| Compound | Space group | Case | Method | Remark | Result |
|---|---|---|---|---|---|
| SrAg2GeS2O2 | P-1 | S migration by the interstitial mechanism, path: the easiest | ML-HSE06 on a learned potential's paths | - | migration barrier 0.4 eV |
| P3̄m1 HfS₂(0001)/Fm3̄m SrCl₂(111) junction | - | - | ML-r²SCAN+rVV10 with HSE06 band edges | - | valence offset (film less substrate) 1.2 eV |
| Cmc2₁ Gd₃GaO₆(110) with a P2₁3 RhSi(111) overlayer | - | - | ML-r²SCAN+rVV10 with HSE06 band edges | this method failed a lab check; 4f levels left out | electron barrier 2.0 eV |
| monoclinic LiHgTiNbO₆ | Pc | (1 1 2) surface plane | ML-DFT (r2SCAN) | - | surface energy 0.9 J/m² |